At the ML-DD-RSH-CAM with spin-orbit coupling level, PrPS4 (I4_1/acd) (remark: 4f levels left out) shows a predicted electronic band gap of 3.99 eV. At the ML-evGW0 level, ZnGa2GeN4 (I-4) shows a predicted electronic band gap of 3.36 eV. At the ML-HSE06 hybrid DFT level, ScSe3 (P4mm) shows a predicted electronic band gap of 0.00 eV. At the ML-HSE06 hybrid DFT level, Mn3OF6 (P1) shows a predicted electronic band gap of 1.59 eV. At the ML-HSE06 hybrid DFT level, Ca2O (Cmcm) shows a predicted electronic band gap of 0.00 eV. According to ML-HSE06 hybrid DFT, CaBr2·2H2O (Pbcn) has a predicted electronic band gap of 6.01 eV. At the ML-HSE06 hybrid DFT level, KGaAs2O7 (P-1) shows a predicted electronic band gap of 5.01 eV. According to ML-HSE06+D3, BeSmAsTe (P-1) (remark: 4f levels left out) has a predicted electronic band gap of 0.94 eV.